Machine-learning estimates, not calculations

Q: What does estimated r²SCAN+rVV10 give for Ca4As2O(001) with a ScAlN2(010) [wurtzite (10-10)] overlayer?
A: The work of separation is 1.18 J/m².

Task: estimate the estimated r²SCAN+rVV10 result for NdS(100) with a Pd3Te2(110) overlayer.
Answer: work of separation 1.49 J/m²